amorphous 59.2HfO2-24.5WO3-14.3TiO2-2Al2O3 (mol%) by ML-r²SCAN (remark: a learned potential made the glass) -> zero-frequency dielectric constant 16.3
HfNa2GeO5 (space group Cmc2_1) by ML-HSE -> estimated VBM–CBM gap 4.95 eV
TiMnSr4O8 (space group Cmmm), at 300 K by ML-r²SCAN+U -> κ_lat without phonon-isotope scattering 7.6 W m-1 K-1
In(101)/monolayer α-In2Se3 (tetrahedral In down) by ML-r²SCAN+rVV10 -> work of separation without relaxation 0.32 J m-2